Approximate values: calculated results with some random noise added.

If you need the metastable transition level below conduction band (0/-1) for the C(N)–Zn(Ga) complex in GaN, approximate HSE06 hybrid DFT gives about 2.57 eV.
Checked the approximate r2SCAN meta-GGA segregation energy (from the interior of Si) for Al substituting for Ge or Si at the Ge/Si(111) heterointerface (at a coverage of 1.95 × 10¹⁴ atoms cm⁻²) and got -0.6 eV.
Note that the approximate HSE06 hybrid DFT metastable transition level below conduction band (-2/-3) for the Ga(Zr)–Sr(Zr) complex in baddeleyite (ZrO2) is 3.5 eV.
The shift of the electron barrier that approximate HSE06 + spin-orbit coupling assigns to substitutional As on Si site 3 (3 Y and 3 Si neighbors) in the film of the amorphous Y0.33Si0.67/Si contact (sample 4) is about 0.23 eV.
The approximate r2SCAN (VASP, unrelaxed, k points: 2) prediction for the shift of the electron barrier of substitutional P on Si site 3 (4 Ti and 2 Si neighbors) in layer 1 of the a-Ti0.50(Si,Ge)0.50/Si0.5Ge0.5 interface (sample 6) is -0.1 eV.
The approximate HSE06 + spin-orbit coupling number for the electron barrier from the first layer into the second of the AlAs0.25Sb0.75–GaSb heterointerface, pseudomorphic on GaSb(001) is about -0.32 eV.
Estimated migration barrier (in all three dimensions) for Zr migration by the interstitial mechanism in Sc2O3 (Ia-3, bixbyite, charge +2) (approximate HSE06 hybrid DFT): about 1.91 eV.
According to approximate r2SCAN (VASP, relaxed), the shift of the electron barrier for a substitutional tin impurity at the amorphous-Ti0.62Si0.38-on-Si contact (sample 2, atomic plane 1, Si site 1, first shell of 2 Ti and 5 Si) equals 0.1 eV.
For a system consisting of Zr(i) migration in CdTe (q=+4), the approximate HSE06 hybrid DFT migration barrier (in all three dimensions) is 1.96 eV.
Evaluating the metastable transition level above valence band (0/-1) for Fe on Ti's site in tetragonal SrTiO3 (I4/mcm) (remark: sensitive to the host's soft mode; the perfect host can distort, which the reference lacks) with approximate HSE06 hybrid DFT gives about 0.9 eV.
In approximate HSE06 hybrid DFT, the transition level below conduction band (+1/0) associated with the Al(Zr)–Ti(Hf) complex in HfZrO4 (Pc, atomically ordered alloy) (remark: the host may rearrange around Al_Zr–Ti_Hf(+1)) is about 5.20 eV.
The value we adopt for the approximate HSE06 hybrid DFT binding energy (positive if they attract) (between neutral defects) of the B(Ga)–Be(i) complex in GaN is about 1.74 eV.
For copper containing dissolved silicon at 800 kelvin, the free energy of segregation to grain boundaries expected from approximate r2SCAN meta-GGA is about -0.54 eV.
For Ga migration by the interstitial mechanism in SiC (P63mc, 4H, charge +1), the migration barrier (within the (0 0 1) plane) at the approximate HSE06 hybrid DFT level of theory is about 1.83 eV.
